# Values estimated by a neural network for known or invented materials

With ML-r2SCAN+rVV10 with HSE06 band edges, we obtain for Zn on Sr's site in SrZn2As2 (space group P-3m1) (in the growth that favours it most) (remark: further charges may be stable) a formation energy ΔEf with the Fermi level at the center of the bandgap of 0.96 eV.
Calculations on Cu2Ga (space group Cmmm, #65) with ML-DFT-r2SCAN yield a formation energy of -0.07 eV atom⁻¹.
Calculations on AgCuAl2O4 (space group P-6m2, #187) with ML-DFT-r2SCAN yield an ion-clamped dielectric constant of 5.52.
Calculations on Ba4Ag2PtSe3Br10 (space group Cmmm, #65) with ML-DFT-HSE06 yield an estimated energy band gap of 0.79 eV.
With ML-DFT-r2SCAN, we obtain for Mg3La2N4 (space group C2/c) a κL (avg., isotopically pure, 300 K, r2SCAN-BTE) of 3.22 W/(m·K).
With ML-HSE06 + spin-orbit coupling, we obtain for the Al0.25Ga0.75N/In0.375Al0.625N interface grown on GaN(0001) (remark: this method failed a lab check) a valence band lineup (Al0.25Ga0.75N measured from In0.375Al0.625N) of -0.25 eV.
With ML-DFT-r2SCAN, we obtain for the (115) CoNiGa2 surface (space group P4/mmm, #123) a work function Φ of 4.72 eV.
With ML-DFT-HSE06, we obtain for Ba5V12Bi2PbO31 (space group Amm2, #38) an estimated energy band gap of 2.44 eV.
With ML-DFT-HSE06, we obtain for the (11-20) surface of PrZr3F15 (space group R3m) (from the bulk band edges) (remark: 4f levels left out) a VBM depth below vacuum of 11.63 eV.
Calculations on PtAs2(110) [Pa-3] on a KYS2(10-14) [R-3m] substrate with ML-r2SCAN+rVV10 (remark: this method failed a lab check) yield a work of separation per unit area of 0.62 J m⁻².
With ML-r2SCAN+rVV10, we obtain for the (001) LaScAl8Pd4 surface (space group P4/n, #85) a work function Φ of 3.39 eV.
With ML-r2SCAN+rVV10 with HSE06 band edges, we obtain for Ag(001)/Li2CO3(001) (zabuyelite structure) a barrier height ΦBn of 3.55 eV.
Calculations on non-crystalline Si26Mg18O28N28 with ML-r2SCAN with HSE06's shift (remark: a learned potential made the glass; this method failed a lab check) yield an estimated Tauc gap of 4.84 eV.
With ML-DFT-r2SCAN, we obtain for La10Mg3Tl2Cu3 (space group Cmcm) a formation energy of -0.20 eV atom⁻¹.
Calculations on In on Hf's site in HfO2 (space group P21/c) with ML-r2SCAN with HSE06 band edges (remark: further charges may be stable) yield an acceptor level (0/-) above Ev of 0.74 eV.
Calculations on a Pt substitutional on Zn in defect spinel Zn2Ti3O8 (optimal growth conditions for forming the defect) with ML-r2SCAN with HSE06 band edges (remark: further charges may be stable) yield a formation energy ΔEf with the Fermi level at the center of the bandgap of 0.33 eV.